Surrogate-model predictions

Compound; Method; Remark; Work of separation W_sep [J m-2]
film of cubic NbN(100) on tetragonal BaTe₂(101); surrogate r2SCAN+rVV10; this method failed a lab check: work of separation; 1.05
film of cubic ZnSe(111)A on C54 RuAl₂(001); surrogate r2SCAN+rVV10; -; 1.14
film of hexagonal TaSi₂(10-10) on orthorhombic CuTe(001); surrogate r2SCAN+rVV10; -; 1.2
film of tetragonal Fe₂B(001) on orthorhombic Ag₂BaSnS₄(001); surrogate r2SCAN+rVV10; this method failed a lab check: work of separation; 2.08
Hf(0001)/Al-terminated AlB₂(0001); surrogate r2SCAN+rVV10; this method has passed no lab check, and failed one on pairs that react; 3.78
film of orthorhombic Ag₃Sn(100) on hexagonal Sc₅Si₃(10-10); surrogate r2SCAN+rVV10; -; 2.39
film of orthorhombic TlAgTe(100) on tetragonal La₂O₂Te(101); surrogate r2SCAN+rVV10; -; 0.61
film of orthorhombic Ir₃Si₄(100) on α-Co₂Si(101); surrogate r2SCAN+rVV10; -; 4.09
film of hexagonal LaGa₂(0001) on trigonal MgI₂(01-11); surrogate r2SCAN+rVV10; this method failed a lab check: work of separation; 1.01
film of hexagonal NiAs(10-11) on cubic Fe(110); surrogate r2SCAN+rVV10; -; 3.55
film of tetragonal Hf₃Ge(110) on α-Ta(110); surrogate r2SCAN+rVV10; -; 4.42
film of 6H SiC(0001)A on hexagonal AlN(0001)A; surrogate r2SCAN+rVV10; -; 4.85
Ga(010) on ReB2(10−10) (rhenium diboride structure); surrogate r2SCAN+rVV10; this method has passed no lab check, and failed one on pairs that react; 3.13
film of cubic MgAg(110) on rhombohedral CaCN₂(01-12); surrogate r2SCAN+rVV10; this method failed a lab check: work of separation; 0.67
film of orthorhombic Ni₂Si(001) on monoclinic Zn₃Mo₂O₉(001); surrogate r2SCAN+rVV10; this method failed a lab check: work of separation; 1.14
film of pyrite-type PdAs₂(111) on tetragonal Mn₂Au(110); surrogate r2SCAN+rVV10; -; 2.35